orthorhombic RbHf2O3N [Imm2] / ML-r2SCAN / energy of formation: -2.86 eV/atom